{"formula": "InAs(001) covered by PdSn3", "xc": "ML-r2SCAN with HSE06 band edges", "remark": "this method failed a lab check", "barrier height Φ_Bn [eV]": -0.37}
{"formula": "3C-SiC(110) covered by Zr2Ag", "xc": "ML-r2SCAN with HSE06 band edges", "remark": "this method failed a lab check", "barrier height Φ_Bn [eV]": 0.43}
{"formula": "3C-SiC(110) covered by Ca2In", "xc": "ML-r2SCAN with HSE06 band edges", "remark": "this method failed a lab check", "barrier height Φ_Bn [eV]": 0.75}
{"formula": "6H-SiC(000-1) covered by VIr3", "xc": "ML-r2SCAN with HSE06 band edges", "remark": "this method failed a lab check", "barrier height Φ_Bn [eV]": 1.06}